Estimates for ideal, clean interfaces

ML-r²SCAN+rVV10 run on P4132 Nb3Al2C(110) on Fm-3m PbF2(110) (remark: this method failed a lab check: work of separation) finished: work of separation = 1.54 J/m²
ML-r²SCAN+rVV10 run on P63/mmc AuSn(0001) on F-43m ZnS(111)A (remark: this method failed a lab check: work of separation) finished: work of separation = 1.22 J/m²
ML-r²SCAN+rVV10 run on SrHg (111)/LiPb (01-12) junction finished: work of separation = 1.08 J/m²
ML-r²SCAN+rVV10 run on Fm-3m CoSi2(110) on P63/mmc Lu(0001) finished: work of separation = 4.16 J/m²
ML-r²SCAN+rVV10 run on Ba2Nb5O9 (001)/SnO2 (110) junction (remark: this method failed a lab check: work of separation) finished: work of separation = 1.85 J/m²
ML-r²SCAN+rVV10 run on Cr (110) on top of ScN (001) (remark: this method failed its lab check) finished: work of separation = 2.04 J/m²
ML-r²SCAN+rVV10 run on CoAl (110) on top of LiCl (110) (remark: this method failed a lab check: a work of adhesion's change between two substrates) finished: work of separation = 0.38 J/m²
ML-r²SCAN+rVV10 run on TaTe2 (20-1)/KHgF3 (110) junction (remark: this method failed a lab check: work of separation) finished: work of separation = 0.4 J/m²
ML-r²SCAN+rVV10 run on Pm-3n Cr3Si(100) on P42/mnm RuO2(100) finished: work of separation = 4.43 J/m²
ML-r²SCAN+rVV10 run on YGe (010)/CuAl2 (110) junction finished: work of separation = 2.2 J/m²
ML-r²SCAN+rVV10 run on P6422 TaSi2(10-11) on R-3m RbHoSe2(11-20) (remark: this method failed a lab check: work of separation) finished: work of separation = 1.13 J/m²
ML-r²SCAN+rVV10 run on Ag (111) on top of SnO (001) (remark: this method failed a lab check: a work of adhesion's change between two substrates) finished: work of separation = 0.89 J/m²
ML-r²SCAN+rVV10 run on SeO2 (100)/RuGa2 (010) junction finished: work of separation = 0.83 J/m²
ML-r²SCAN+rVV10 run on P4/mmm MnGa(001) on Pm-3m BaZrO3(100) (remark: this method failed a lab check: work of separation) finished: work of separation = 1.32 J/m²
ML-r²SCAN+rVV10 run on AlB2 (10-11)/Au2O3 (100) junction (remark: this method failed a lab check: work of separation) finished: work of separation = 5.2 J/m²
ML-r²SCAN+rVV10 run on CaHI (001)/Ba2SnO4 (001) junction finished: work of separation = 0.26 J/m²
ML-r²SCAN+rVV10 run on TiB2 (10-11)/TiO (001) junction finished: work of separation = 2.52 J/m²
ML-r²SCAN+rVV10 run on Mg2Sn (110)/BiSe2 (100) junction finished: work of separation = 1.07 J/m²
ML-r²SCAN+rVV10 run on InP (110)/Cu2CdGeTe4 (001) junction finished: work of separation = 0.58 J/m²
ML-r²SCAN+rVV10 run on Co2B (101)/YB2 (10-10) junction finished: work of separation = 5.71 J/m²
ML-r²SCAN+rVV10 run on Nb5N6 (0001)/Ti6O (0001) junction finished: work of separation = 4.86 J/m²
ML-r²SCAN+rVV10 run on Ni (100)/TiN (100) junction finished: work of separation = 2.6 J/m²
ML-r²SCAN+rVV10 run on WSe2 (0001)/Mg4Ta2O9 (0001) junction finished: work of separation = 0.41 J/m²
ML-r²SCAN+rVV10 run on PtSb (10-11)/Pt (110) junction finished: work of separation = 3.32 J/m²
ML-r²SCAN+rVV10 run on AgLaOS (001)/Sr3P4 (110) junction finished: work of separation = 1.4 J/m²
ML-r²SCAN+rVV10 run on Ti(0001) on TiC(001) (rock salt structure) (remark: this method has passed no lab check, and failed one on pairs that react) finished: work of separation = 3.93 J/m²
ML-r²SCAN+rVV10 run on bcc W (100)/Ti2O3 (11-20) junction finished: work of separation = 3.27 J/m²
ML-r²SCAN+rVV10 run on Au (111)/Y4C5 (010) junction finished: work of separation = 2.49 J/m²
ML-r²SCAN+rVV10 run on TaP (001)/In (101) junction finished: work of separation = 3.21 J/m²
ML-r²SCAN+rVV10 run on La(001) on RuSi(110) (caesium chloride structure) (remark: this method has passed no lab check, and failed one on pairs that react) finished: work of separation = 2.54 J/m²
ML-r²SCAN+rVV10 run on Fm-3m Ir2P(100) on P4/nmm PrOCl(001) (remark: this method failed a lab check: work of separation) finished: work of separation = 0.99 J/m²
ML-r²SCAN+rVV10 run on Pm-3m ZrRh3(100) on Fm-3m CeO2(111) (remark: this method failed a lab check: work of separation) finished: work of separation = 2.31 J/m²